Estimates, from a fitted model

ML-estimated band gap [eV]:
orthorhombic RbPrHgTe₃ (Cmcm) = 1.64
Li₂ZnGe₀.₅Si₀.₅ = 0.95
cubic Os₀.₈₅Te₀.₁₅S₂ (Pa3̄) = 1.45
cubic CsSn₀.₈₅Ge₀.₁₅Br₃ (Pm3̄m) = 1.85
HoB66 = 0.92
Ba2Co0.97Ni0.03Ag2Se2O2 = 1.44
GaN₀.₅₃As₀.₄₇ = 1.36
Mg0.8Cd0.2Se = 3.30